Please note that all values here are machine-learned estimates of the indicated method's results, not actual calculations or measurements. Some random noise has been added.

In this work, the interfacial segregation energy for one Al atom in place of a host Ge atom at the interface of Ge(111) with an overlayer of BaSi (remark: an idealized interface) at the surrogate r2SCAN level is about -0.29 eV.
Q: What is the surrogate r2SCAN best-site segregation energy (interface minus semiconductor interior) for the Lu/SiGe(110) heterointerface hosting a single Pt interstitial (remark: an idealized interface)? A: -2.7 eV.
If you need the segregation energy (negative when the best interface site is more stable than a site inside the semiconductor) for the VGe2 (CrSi2 type)/Si(111) interface with a substitutional Mg atom (remark: an idealized interface), surrogate r2SCAN gives -2.61 eV.
Surrogate r2SCAN puts the energy of segregation (dopant at the optimal interface site minus dopant in the semiconductor) for C substituting for Ge at the junction of amorphous Sc0.9Si0.1O1.55 and Ge(001) (remark: an idealized interface; a learned potential made the glass) at about -1.02 eV.
Next is interstitial Co at the interface of Mg on Si(001) (remark: an idealized interface), where surrogate r2SCAN puts the segregation energy per atom (most stable interface position minus a position inside the semiconductor) at about -2.5 eV.
The predicted solute segregation energy (energy with the dopant at its preferred interface site less that with it in the semiconductor) for an extra Li atom between lattice sites at the V3Si/Si(110) interface (remark: an idealized interface), using surrogate r2SCAN, is -0.54 eV.
As for an extra S atom between lattice sites located at the Si(111)/Mg (hcp) boundary (remark: an idealized interface), the interfacial segregation energy with surrogate r2SCAN comes out at about -4.62 eV.
In the case of an interface between TiB2 and Si(111) containing a single Ta interstitial (remark: an idealized interface), the best-site segregation energy from surrogate r2SCAN is about -2.6 eV.
Q: What is the surrogate r2SCAN segregation energy per dopant atom for a single N interstitial at the boundary between SiGe(001) and a film of amorphous Dy2O3 (remark: an idealized interface; a learned potential made the glass)? A: -1.5 eV.
If you need the interfacial segregation energy for one Mo atom in an interstitial position at the junction of VGe2 (CrSi2 type) and Si(110) (remark: an idealized interface), surrogate r2SCAN gives about -1.8 eV.
For the interfacial segregation energy for an interstitial Al atom at the SiGe(110) face beneath a layer of Ni2Si (Co2Si type) (remark: an idealized interface), the surrogate r2SCAN value is about -3.3 eV.
